Co2Ta2Sr (space group P63/mmc, no. 194); ML-r²SCAN; elastic constant (C33): 151 GPa
Zn3Pd2Sr (space group P6/mmm, no. 191); ML-r²SCAN; elastic constant (C33): 162 GPa
AgC6N2Br4TeCl (space group P-1, no. 2); ML-r²SCAN+rVV10 and r²SCAN; elastic constant (C33): 31 GPa
Mn2La2CaO7 (space group Imm2, no. 44); ML-r²SCAN+U; elastic constant (C33): 253 GPa